# ML estimates for known or invented materials

We ran ML-r2SCAN+U on NiMoN4O12 (#2) (remark: without LO-TO splitting) and found that its ω_max(Γ) is 1534 1/cm.
We ran ML-DFT-r2SCAN on Sr2ZnCoO4 (#152) (remark: without LO-TO splitting) and found that its ω_max(Γ) is 650 1/cm.
When Be2SiO4 (P-42m) is calculated with ML-DFT-r2SCAN (remark: without LO-TO splitting), the ω_max(Γ) is 1009 1/cm.
We ran ML-r2SCAN+U on Li2BiSbN3O3 (#34) (remark: without LO-TO splitting) and found that its ω_max(Γ) is 1417 1/cm.
We ran ML-r2SCAN+rVV10 on SiH4Se (#38) (remark: without LO-TO splitting) and found that its ω_max(Γ) is 2686 1/cm.
We ran ML-DFT-r2SCAN on Ra2BiAlO5 (#1) (remark: without LO-TO splitting) and found that its ω_max(Γ) is 789 1/cm.
When HgPdN2O7 (#14) is calculated with ML-DFT-r2SCAN (remark: without LO-TO splitting), the ω_max(Γ) is 1430 1/cm.
We ran ML-r2SCAN+U on YAlV8O19 (#74) (remark: without LO-TO splitting) and found that its ω_max(Γ) is 953 1/cm.